Estimates for ideal, clean interfaces

compound; method; remark; work of separation [J/m²]
tetragonal MgSiAs2(001)/tetragonal Ba2ZrO4(001) interface; ML-estimated r²SCAN+rVV10; -; 1.03
marcasite-type CuSe2(010)/monoclinic HfSe3(10-1) interface; ML-estimated r²SCAN+rVV10; this method failed a lab check: work of separation; 0.44
rock salt-type TaC(110)/Ca(001) interface; ML-estimated r²SCAN+rVV10; this method has passed no lab check, and failed one on pairs that react; 3.08
Na(110) on TiSi(210) (FeB structure); ML-estimated r²SCAN+rVV10; this method has passed no lab check, and failed one on pairs that react; 1.11